Properties predicted by machine learning (not calculations):

We ran an ML model of the study of a defect (r2SCAN, against HSE06's band edges) on Fe at an interstitial site in TiPbO3 in Pbam (remark: further charges may be stable) and found that its ΔHf of the defect at EF = E_VBM + Eg/2 in its most favorable growth limit is 1.5 eV.
We ran ML-r2SCAN+rVV10 with HSE06 band edges on Na incorporated on the Cd sublattice in SnCd7P16 in P1 (under the most favorable growth conditions for the defect) (remark: further charges may be stable) and found that its defect formation energy at mid-gap is 0.7 eV.
We ran ML-r2SCAN+rVV10 with HSE06 band edges on Cu at an interstitial site in MoBi6S12 in R-3 (under the most favorable growth conditions for the defect) (remark: further charges may be stable) and found that its defect formation energy at mid-gap is -0.2 eV.
We ran ML-r2SCAN with HSE06 band edges on Ge incorporated on the Bi sublattice in HfBi2CaO6 in R3 (under the most favorable growth conditions for the defect) (remark: further charges may be stable) and found that its defect formation energy at mid-gap is 1.6 eV.